melt-quenched amorphous Si0.89Mg0.11O1.046N0.563 | ML-r2SCAN+rVV10 (remark: a learned potential made the glass) | formation energy per atom -2.2 eV atom⁻¹
melt-quenched amorphous (In2O3)0.515(ZnO)0.288(SnO2)0.197 | ML-r2SCAN+rVV10 (remark: a learned potential made the glass) | formation energy per atom -1.7 eV atom⁻¹
amorphous C52H48 at 2.467 g/cm³ | ML-r2SCAN+rVV10 (remark: a learned potential made the glass) | formation energy per atom 0.2 eV atom⁻¹
melt-quenched amorphous Si0.57Al0.43O1.211N0.383 | ML-r2SCAN+rVV10 (remark: a learned potential made the glass) | formation energy per atom -2.5 eV atom⁻¹
amorphous La67Zr27Hf6 oxide | ML-r2SCAN+rVV10 (remark: a learned potential made the glass) | formation energy per atom -3.7 eV atom⁻¹
melt-quenched amorphous As13Sb10Se77 | ML-r2SCAN+rVV10 (remark: a learned potential made the glass) | formation energy per atom 0.0 eV atom⁻¹
melt-quenched amorphous 52.7Ta2O5·47.3GeO2 | ML-r2SCAN+rVV10 (remark: a learned potential made the glass) | formation energy per atom -2.7 eV atom⁻¹
melt-quenched amorphous 71.4SiO2·19Al2O3·9.5MgO | ML-r2SCAN+rVV10 (remark: a learned potential made the glass) | formation energy per atom -3.0 eV atom⁻¹
melt-quenched amorphous 77.9SiO2·19.5CaO·2.6Al2O3 | ML-r2SCAN+rVV10 (remark: a learned potential made the glass) | formation energy per atom -3.1 eV atom⁻¹
a-Ti48Zr30Al22 | ML-r²SCAN (remark: a learned potential made the glass) | formation energy per atom -0.1 eV atom⁻¹
amorphous Zr55Hf36Ba9 oxynitride with 50% N | ML-r2SCAN+rVV10 (remark: a learned potential made the glass) | formation energy per atom -2.6 eV atom⁻¹
melt-quenched amorphous 71.8HfO2·10.5Nb2O5·17.7SiO2 | ML-r2SCAN+rVV10 (remark: a learned potential made the glass) | formation energy per atom -3.4 eV atom⁻¹
amorphous B17Se52Te31 | ML-r2SCAN+rVV10 (remark: a learned potential made the glass) | formation energy per atom -0.1 eV atom⁻¹
amorphous In68W24Mg8 oxide | ML-r2SCAN+rVV10 (remark: a learned potential made the glass) | formation energy per atom -2.0 eV atom⁻¹
melt-quenched amorphous 46.6TeO2·39.8SiO2·13.6La2O3 | ML-r2SCAN+rVV10 (remark: a learned potential made the glass) | formation energy per atom -2.4 eV atom⁻¹
melt-quenched amorphous Nb48Ge38As14 | ML-r2SCAN+rVV10 (remark: a learned potential made the glass) | formation energy per atom -0.3 eV atom⁻¹
amorphous Ge83Al17 oxide | ML-r2SCAN+rVV10 (remark: a learned potential made the glass) | formation energy per atom -1.9 eV atom⁻¹
melt-quenched amorphous Si18B14C39N29 (ρ = 2.854 g/cm³) | ML-r2SCAN+rVV10 (remark: a learned potential made the glass) | formation energy per atom -0.2 eV atom⁻¹
melt-quenched amorphous Si29As4Se67 | ML-r2SCAN+rVV10 (remark: a learned potential made the glass) | formation energy per atom -0.3 eV atom⁻¹
melt-quenched amorphous 47TiO2·25SiO2·20ZrO2·8CaO | ML-r2SCAN+rVV10 (remark: a learned potential made the glass) | formation energy per atom -3.3 eV atom⁻¹
melt-quenched amorphous In8Zn7Se85 | ML-r2SCAN+rVV10 (remark: a learned potential made the glass) | formation energy per atom -0.1 eV atom⁻¹
amorphous Sn70In16Al14 oxide | ML-r2SCAN+rVV10 (remark: a learned potential made the glass) | formation energy per atom -1.9 eV atom⁻¹
a-Cu88P12 | ML-r²SCAN (remark: a learned potential made the glass) | formation energy per atom 0.0 eV atom⁻¹
melt-quenched amorphous 75ZrO2·12.5Nb2O5·12.5Bi2O3 | ML-r2SCAN+rVV10 (remark: a learned potential made the glass) | formation energy per atom -3.1 eV atom⁻¹
melt-quenched amorphous Si0.78Y0.22O1.172N0.479 | ML-r2SCAN+rVV10 (remark: a learned potential made the glass) | formation energy per atom -2.6 eV atom⁻¹
melt-quenched amorphous 63Nb2O5·37La2O3 | ML-r2SCAN+rVV10 (remark: a learned potential made the glass) | formation energy per atom -3.2 eV atom⁻¹
melt-quenched amorphous 38.8Ga2O3·36ZnO·20.1SnO2·5In2O3 | ML-r2SCAN+rVV10 (remark: a learned potential made the glass) | formation energy per atom -1.9 eV atom⁻¹
melt-quenched amorphous 52SrO·41BaO·7SiO2 | ML-r2SCAN+rVV10 (remark: a learned potential made the glass) | formation energy per atom -2.9 eV atom⁻¹
amorphous Zr42Ti43Al15 | ML-r²SCAN (remark: a learned potential made the glass) | formation energy per atom 0.0 eV atom⁻¹
melt-quenched amorphous (Ga2O3)0.407(In2O3)0.288(SnO2)0.305 | ML-r2SCAN+rVV10 (remark: a learned potential made the glass) | formation energy per atom -1.9 eV atom⁻¹
melt-quenched amorphous 69.1B2O3·12.7Al2O3·18.2ZrO2 | ML-r2SCAN+rVV10 (remark: a learned potential made the glass) | formation energy per atom -2.7 eV atom⁻¹
melt-quenched amorphous Zr58N42 (ρ = 2.255 g/cm³) | ML-r2SCAN+rVV10 (remark: a learned potential made the glass) | formation energy per atom -1.4 eV atom⁻¹